These calculated values have been blurred a little, so none is exact

Calculations on the (Ca_Al–Zr_Al) defect complex in wurtzite aluminum nitride with approximate HSE06 hybrid DFT yield a binding energy for Ca_Al (q = -1) + Zr_Al (q = 0) → (Ca_Al-Zr_Al) (q = -1) (energy released on pairing) of 0.41 eV. Calculations on Al on Zn's site next to interstitial H in zinc-blende ZnSe (F-43m) with approximate HSE06 hybrid DFT yield a binding energy for neutral defects (energy released on pairing) of 2.23 eV. Calculations on the (N_B–V_B) defect complex in h-boron nitride (P63/mmc, hexagonal) with approximate HSE06 hybrid DFT (remark: N_B–v_B(+2) may not be converged; N_B(+2) may not be converged; v_B can rearrange into a lower defect) yield a binding energy for N_B (q = +2) + V_B (q = 0) → (N_B-V_B) (q = +2) (energy released on pairing) of 3.74 eV. With approximate HSE06 hybrid DFT, we obtain for the (B_C–Cl_C) defect complex in 4H-silicon carbide a binding energy for B_C (q = -1) + Cl_C (q = -1) → (B_C-Cl_C) (q = -2) (energy released on pairing) of 0.31 eV. Calculations on F on O's site in monoclinic ZrO2 (P21/c) with approximate HSE06 hybrid DFT yield a transition level ε(0/+1) measured down from the CBM of 0 eV. Calculations on the (V_Mg–V_Mg) defect complex in B1 magnesium oxide with approximate HSE06 hybrid DFT yield a binding energy for V_Mg (q = -1) + V_Mg (q = -1) → (V_Mg-V_Mg) (q = -2) (energy released on pairing) of 0.24 eV. With approximate HSE06 hybrid DFT, we obtain for B on Si's site next to interstitial Co in diamond cubic Si (Fd-3m) a binding energy for neutral defects (energy released on pairing) of 1.76 eV. With approximate HSE06 hybrid DFT, we obtain for Al vacancy in θ-Al2O3 (C2/m) a transition level ε(-1/0) measured down from the CBM of 5.49 eV. With approximate HSE06 hybrid DFT, we obtain for the (C_Ge–V_Ge) defect complex in diamond-cubic germanium (Fd-3m, cubic) a binding energy for E_F = E_v + E_g/2 (energy released on pairing) of 0.16 eV. Calculations on the (C_Ga–O_N) defect complex in wurtzite gallium nitride (P63mc, hexagonal) with approximate HSE06 hybrid DFT yield a binding energy for neutral defects (energy released on pairing) of 1.61 eV. Calculations on the (Ba_Hf–W_Hf) defect complex in monoclinic hafnium oxide with approximate HSE06 hybrid DFT (remark: the host may rearrange around Ba_Hf–W_Hf(+3); the host may rearrange around Ba_Hf(+1); a lower state of Ba_Hf(+1) may be missing) yield a binding energy for Fermi level at the host's own trapped hole's level (energy released on pairing) of -0.69 eV. With approximate HSE06 hybrid DFT, we obtain for the (C_Si–Sn_Si) defect complex in alpha-quartz silica a transition level ε(0/+1) measured from the VBM of 0.88 eV. With approximate HSE06 hybrid DFT, we obtain for Be on Ga's site next to Hf on Ga's site in beta-Ga2O3 (C2/m) a binding energy for Be_Ga (q = -1) + Hf_Ga (q = +1) → (Be_Ga-Hf_Ga) (q = 0) (energy released on pairing) of 0.71 eV. With approximate HSE06 hybrid DFT, we obtain for the (In_Zn–Na_Zn) defect complex in wurtzite zinc oxide (remark: a level of Na_Zn may be missing) a binding energy for neutral defects (energy released on pairing) of 3.1 eV. With approximate HSE06 hybrid DFT, we obtain for the (N_O–N_O) defect complex in rutile tin dioxide a transition level ε(-1/0) measured from the VBM of 2.34 eV. Calculations on the (N_O–V_Al) defect complex in rhombohedral perovskite lanthanum aluminate with approximate HSE06 hybrid DFT (remark: the host may rearrange around N_O–v_Al(+4); the host may rearrange around v_Al(+1)) yield a binding energy for N_O (q = +3) + V_Al (q = +1) → (N_O-V_Al) (q = +4) (energy released on pairing) of 6.79 eV. With approximate HSE06 hybrid DFT, we obtain for the (As_Si–V_Si) defect complex in zinc blende Si0.5Ge0.5 (F-43m, cubic) (alloy with ordered site occupancy) (remark: As_Si–v_Si(+1) can rearrange into a lower defect; at or just beyond a band edge in HSE06) a transition level ε(+1/+2) measured down from the CBM of 1.29 eV. With approximate HSE06 hybrid DFT, we obtain for Mg on In's site next to a vacancy of In in bixbyite In2O3 (Ia-3) a binding energy for neutral defects (energy released on pairing) of 0.8 eV. Calculations on the (Al_Ga–V_O) defect complex in IGZO (P2/m, monoclinic) (alloy with ordered site occupancy) with approximate HSE06 hybrid DFT yield a binding energy for neutral defects (energy released on pairing) of -0.17 eV. With approximate HSE06 hybrid DFT, we obtain for S migration by the interstitial mechanism in C (Fd-3m) (diamond-cubic, charge 0) a 3D migration energy barrier E_m of 3.04 eV. Calculations on Mg on In's site next to Mg on In's site in zinc-blende InP (F-43m) with approximate HSE06 hybrid DFT (remark: the host may rearrange around Mg_In–Mg_In(0)) yield a binding energy for Mg_In (q = -1) + Mg_In (q = -1) + 2 h⁺ → (Mg_In-Mg_In) (q = 0) (energy released on pairing) of 0.42 eV. Calculations on F hopping between interstitial positions in tetragonal strontium titanate (I4/mcm, tetragonal) (charge state -1) with approximate HSE06 hybrid DFT yield a 2D migration barrier in the (1 1 0) plane of 0.19 eV.